Neural-network predictions for possibly hypothetical materials (not simulated directly).

Formula & Symmetry & Case & Theory & Remark & Result \\
\hline
tetragonal CoEuGe$_3$ & I4mm, no. 107 & - & ML-r²SCAN & - & shear modulus 51 GPa \\
Mg on 4H-SiC(0001) & - & - & ML-r²SCAN with HSE06 band edges & this method failed a lab check & electron barrier 1.14 eV \\
HfO$_2$/largely disordered Zn$_3$Ir interface & - & - & ML-r²SCAN & a learned potential made the glass; this method failed a lab check & effective work function 4.00 eV \\
BiGaO3 & P21212 & (010) surface, from the bulk band edges & ML-HSE06 & - & ionization energy 6.11 eV \\
amorphous LuNO4 on 4H-SiC & - & - & ML-r²SCAN with hybrid band edges & a learned potential made the glass; this method failed a lab check & electron barrier 0.75 eV \\
trigonal SrAl$_2$O$_4$ (strontium monoaluminate) & P3$_2$, no. 145 & - & ML-HSE06 & - & predicted band gap 5.89 eV \\
rhombohedral Ba$_3$Nb$_2$O$_8$(0001) on a tetragonal CuGaS$_2$(101) substrate & - & - & ML-r²SCAN+rVV10 with HSE06 band edges & - & valence offset (film less substrate) -1.29 eV \\
monoclinic Nd$_2$TeO$_5$ & P2$_1$/c, no. 14 & neutral Te monovacancy (V$_{Te}$), Te-rich & ML-r²SCAN & - & defect formation energy 4.80 eV \\
SrCaGa4P4O18 & C2221 & - & ML-r²SCAN & without LO-TO splitting & top optical phonon 1172 cm-1 \\
trigonal Li$_2$Si$_4$O$_9$ (lithium tetrasilicate) & P-3c1, no. 165 & - & ML-HSE06 & - & static permittivity 10.0 \\
KBaPS4 & Pnma & at 300 K & ML-r²SCAN & - & isotopically pure lattice thermal conductivity 0.48 W/(m K) \\
β-wolfram & - & isolated Al impurity & ML-r²SCAN & - & heat of solution from its element 0.01 eV \\
Hf$_{0.42}$Si$_{0.39}$B$_{0.19}$O$_{0.76}$N$_{0.76}$ glass & - & - & ML-r²SCAN & a learned potential made the glass & static dielectric constant 12.6 \\
tetragonal Cu$_2$Mg$_6$Ba(001) surface & P4/mmm, no. 123 & - & ML-r²SCAN & - & surface energy 0.66 J/m2 \\
cubic ruthenium ditelluride & - & Ru monovacancy (V$_{Ru}$) & ML-HSE06 & further charges may be stable & transition level above valence band (+1/0) 0.62 eV \\
tetragonal ZnGeP$_2$ (ZGP) & I-42d, no. 122 & O replacing P (O$_{P}$) & ML-r²SCAN with HSE06 band edges & further charges may be stable & transition level above valence band (+1/0) 0.72 eV \\